A machine-learned model estimated all of the following values to approximate the stated functional; they are not calculations or measurements. Some random noise has been added.

Estimated relaxed interfacial work of separation for the W(110)/Co-terminated CoSi(111) interface after the addition of 3.0 atoms of Cl per square nanometre (remark: not checked against measurements) (ML-estimated r2SCAN): 1.5 J/m2.
With exchange and correlation described by ML-estimated r2SCAN, the segregation energy (dopant energy at the best interface site minus that inside the semiconductor) for EuSi₂ (ThSi2 type) on Si(110) with the Ge_Si substitutional defect at the interface (remark: an idealized interface) is about -0.5 eV.
The entry for one Pd atom in an interstitial position where Hf₅Si₃ (Mn5Si3 type) meets Ge(110) (remark: an idealized interface) records the ML-estimated r2SCAN minimum segregation energy (interface minus semiconductor interior, at the most favourable site) as about -2.1 eV.
ML-estimated HSE06 puts the pair binding energy (isolated defects minus complex) for neutral pair from neutral constituents for Ag at a substitutional site paired with Cu at a substitutional site in cubic diamond (carbon) at 2.6 eV.
Turning to a layer of Ti(0001) on a substrate of WC-terminated W₂C(110) with Zr at a coverage of 0.45 ML sandwiched between them (remark: this method has passed no lab check, and failed one on pairs that react), the ML-estimated r2SCAN+rVV10 relaxed work of separation (cost per unit area of detaching the film, with the impurity on the more favourable face) amounts to 4.03 J/m2.
Next is Ir(111) bonded to MoB₂(101̄4) with 2/3 ML of Al in between (remark: this method has passed no lab check, and failed one on pairs that react), where ML-estimated r2SCAN+rVV10 puts the relaxed separation energy per unit area at 3.2 J/m2.
Checked the ML-estimated HSE06 association energy for neutral defects (positive if bound) for a Fe–Fe defect pair (Fe<sub>Si</sub>–Fe<sub>Si</sub>) in zinc-blende SiGe (modeled as an ordered alloy) and got 0.4 eV.
Evaluating the association energy for neutral defects (isolated defects minus complex) for an interstitial vanadium atom paired with Si-site Sb in zinc-blende SiGe (F-43m, alloy with ordered site occupancy) with ML-estimated HSE06 gives 0.3 eV.
Q: What is the ML-estimated r2SCAN segregation energy (negative when the best interface site is more stable than a site inside the semiconductor) for amorphous La₀.₆Al₀.₄O₁.₅ on Ge(100) with Na at an interstitial site at the interface (remark: an idealized interface; a learned potential made the glass)? A: -2.98 eV.
